Estimated by a model fitted to DFT

TaSb2(10-1)/NiS(11-20) stack by surrogate r2SCAN+rVV10 → ideal work of separation 0.85 J/m2